# A fitted model's guesses for possibly hypothetical materials (not calculations)

Formula	Space group	System	Functional	Remark	Result
cubic Rb2MnF6	-	-	ML-r²SCAN+U	without LO-TO splitting	highest phonon wavenumber at q = 0 (without LO–TO splitting) 633 cm^-1
amorphous S91Ga9 oxide	-	-	ML-r²SCAN+rVV10	a learned potential made the glass	density 2.92 g/cm^3
Sr10(O2)(VO4)6	P-6, #174	-	ML-DFT-HSE06	-	predicted band gap 3.52 eV
In0.3125Al0.6875Sb/Al0.9375Ga0.0625As0.0625Sb0.9375 on GaSb(001)	-	-	ML-HSE06 + SOC	this method failed a lab check	barrier height for holes going from the first layer to the second layer 0.26 eV
ruthenium phosphide (RuP2)	P21/c, #14	Si-for-P substitution (Si_P)	ML-r²SCAN with HSE06 band edges	further charges may be stable	(0/-1) CTL above the VBM 0.10 eV
chromium diphosphide/silicon(111) interface	-	-	ML-r²SCAN with HSE06 band edges	this method failed a lab check	electron Schottky barrier 0.50 eV
Hf2PdSi2	C2/m	(101) surface	ML-DFT-r2SCAN	-	electron work function 4.13 eV
indium tin oxide (In2SnO4)	Pbca, #61	-	ML-DFT-r2SCAN	-	ε_∞ 5.12
Ta3WMo4	Pmmm	-	ML-DFT-r2SCAN	-	predicted band gap 0.00 eV
1L-ZrS2 contacted by gold(111)	-	-	ML-r²SCAN+rVV10	-	rigid work of separation 0.62 J m⁻²
Ba2TePb2CO9	P-1, #2	-	ML-DFT-r2SCAN	-	predicted band gap 3.29 eV
a-Al0.57La0.43O1.5	-	-	ML-r²SCAN with HSE06's shift	a learned potential made the glass; this method failed a lab check	predicted Tauc gap energy E_T 5.78 eV
lithium aluminum telluride (LiAlTe2)	I-4m2, #119	-	ML-r²SCAN+rVV10	-	ε(0) 8.0
titanium tantalum nitride (TiTaN2)	P63/mmc, #194	(10-11)-oriented surface	ML-DFT-r2SCAN	-	electron work function 3.55 eV
Ca2SiIrPt2O11	P-62m, #189	-	ML-DD-r²SCANH with spin-orbit coupling	-	predicted band gap 1.27 eV
a-Bi0.7B0.17Nb0.13O1.63	-	-	ML-r²SCAN+rVV10	a learned potential made the glass	formation energy -1.77 eV per atom
barium samarium magnesium nitride (Ba2SmMgN3)	C2/c, #15	-	ML-DFT-r2SCAN	without LO-TO splitting	highest phonon wavenumber at q = 0 (without LO–TO splitting) 576 cm^-1
CaBr2·H2O	Pnma, #62	(301)-oriented surface	ML-DFT-r2SCAN	-	IP 6.86 eV
nickel tungsten oxide (NiW3O10)	P-1, #2	-	ML-r²SCAN+U and HSE06	-	ε(0) 23.8
niobium vanadium carbide (Nb2V3C4)	C2/m, #12	-	ML-DFT-r2SCAN	-	formation enthalpy -0.60 eV per atom
lithium nickel manganese oxide (Li3NiMn3O8)	P-1, #2	-	ML-r²SCAN+U	-	predicted band gap 0.96 eV
sodium cobalt fluoride (NaCoF3)	Pnma, #62	(101)-oriented surface, from the bulk band edges	ML-r²SCAN+U	-	IP 5.93 eV
Hf3GeO8	I-42m, #121	Nb-for-Hf substitution (Nb_Hf)	ML-r²SCAN with HSE06 band edges	further charges may be stable	(0/-1) CTL above the VBM 4.55 eV
amorphous Se39Si23Te38	-	-	an ML model of a learned potential	-	density 4.00 g/cm^3